# Learned estimates of DFT results (not simulated directly)

When Nb3Ga2 on InGaAs2(110) is calculated with ML-r²SCAN with HSE06 band edges (remark: this method failed a lab check), the electron barrier is -0.13 eV.

We ran ML-r²SCAN with HSE06 band edges on the TiSi/c-BN(001) contact (remark: this method failed a lab check) and found that its electron barrier is 3.16 eV.

We ran ML-r²SCAN with HSE06 band edges on the AuIn2/Si(110) contact (remark: this method failed a lab check) and found that its electron barrier is 0.70 eV.

When the NbH2/AlGaN2(10-10) contact is calculated with ML-r²SCAN with HSE06 band edges (remark: this method failed a lab check), the electron barrier is 1.69 eV.